Approximate values: calculated results with some random noise added.

Evaluating the barrier to migration in the [0 0 1] direction for diffusion of interstitial argon in α-quartz SiO<sub>2</sub> (net charge 0) with approximate r2SCAN meta-GGA gives about 0.20 eV.
If approximate HSE06 hybrid DFT is used for diffusion of interstitial magnesium in rutile GeO<sub>2</sub> (doubly positive), the resulting barrier to migration in the [0 0 1] direction is 0.32 eV.
Question: For a complex of titanium-site magnesium and a hydrogen interstitial in anatase TiO<sub>2</sub> (remark: the host may rearrange around Mg_Ti–H_i(+1)), what is the metastable E(+/0) - E<sub>VBM</sub> in approximate r2SCAN meta-GGA? Answer: 0.13 eV.
The approximate r2SCAN meta-GGA data give the E<sub>bind</sub> (isolated defects minus complex) for As<sub>Ga</sub>[2+] + Zn<sub>Ga</sub>[−] -> (As<sub>Ga</sub>-Zn<sub>Ga</sub>)[+] for a complex of an arsenic antisite on the gallium site and gallium-site zinc in GaAs as 0.46 eV.
We consider Mg on Cu's site next to Mg on Cu's site in Cu2O (Pn-3m) (remark: the host may rearrange around Mg_Cu–Mg_Cu(0)), for which the approximate HSE06 hybrid DFT E<sub>CBM</sub> - E(2+/0) is about 1.74 eV.
The approximate r2SCAN meta-GGA prediction for the barrier to migration in the [1 0 0] direction of diffusion of interstitial gold in ordered ferroelectric Hf<sub>0.5</sub>Zr<sub>0.5</sub>O<sub>2</sub> (triply positive) (remark: r2SCAN's barrier changed by +0.33 eV from the smaller supercell to the larger, so it may not be converged in the cell's size) is about 2.06 eV.
For a system consisting of crystalline HfMo on a ZrO<sub>2</sub> substrate, with 4.5 O/nm² at the interface (remark: a learned potential made the glass), the approximate r2SCAN meta-GGA unrelaxed W<sub>sep</sub> is about 3.75 J m-2.
Using approximate r2SCAN meta-GGA, we find that the Gibbs free energy of grain boundary segregation for bromine in copper at 750 K is -1.24 eV.
Applied to C on Al's site next to N on O's site in alpha-Al2O3 (R-3c), approximate HSE06 hybrid DFT gives the E<sub>bind</sub> (isolated defects minus complex) for C<sub>Al</sub>[−] + N<sub>O</sub>[−] -> (C<sub>Al</sub>-N<sub>O</sub>)[2−] as about 2.03 eV.
In this work, the conduction band lineup (Ba<sub>3</sub>SiO<sub>5</sub> measured from Y<sub>2</sub>MoO<sub>6</sub>) for I4/mcm Ba3SiO5(110) on C2/c Y2MoO6(100) at the approximate r²SCAN+rVV10 with HSE06 band edges level is about 2.16 eV.
According to approximate r2SCAN meta-GGA, the metastable E(+/0) - E<sub>VBM</sub> for a complex of nitrogen-site oxygen and aluminum-site silicon in AlN equals about 2.9 eV.
Estimated E<sub>seg</sub> (relative to bulk In<sub>0.5</sub>Ga<sub>0.5</sub>As) for an interfacial Zn impurity occupying the Al, Ga or In site in the In<sub>0.5</sub>Al<sub>0.5</sub>As-on-In<sub>0.5</sub>Ga<sub>0.5</sub>As(001) heterostructure (0.72×10¹⁴/cm²) (approximate r2SCAN meta-GGA): about 0.01 eV.
For a complex of zinc-site magnesium and interstitial oxygen in monoclinic InGaZnO<sub>4</sub> (P2/m, ordered alloy structure), the E<sub>bind</sub> (isolated defects minus complex) for Fermi level at the conduction band minimum at the approximate HSE06 hybrid DFT level of theory is about 0.31 eV.
Modelling the In<sub>0.5</sub>Al<sub>0.5</sub>P-on-In<sub>0.5</sub>Ga<sub>0.5</sub>P(001) heterointerface with approximate HSE06 hybrid DFT, one finds that the valence band lineup (In<sub>0.5</sub>Al<sub>0.5</sub>P measured from In<sub>0.5</sub>Ga<sub>0.5</sub>P) is -0.28 eV.
According to approximate r²SCAN+rVV10, the interfacial work of separation for the Ga (010)–NbN (110) interface equals about 2.21 J m-2.
Question: For a bilayer with HfSSe on top of WTeS, what is the conduction band lineup (HfSSe measured from WTeS) in approximate r²SCAN+rVV10 with HSE06 band edges? Answer: about -0.31 eV.
Within approximate r²SCAN+rVV10, the unrelaxed work of adhesion for monolayer BiOBr supported on W (100) comes to 1.6 J m-2.
The approximate HSE06 hybrid DFT result for the E<sub>bind</sub> (isolated defects minus complex) for neutral pair from neutral constituents of a complex of zirconium-site silicon and interstitial oxygen in monoclinic ZrO<sub>2</sub> is about 0.58 eV.
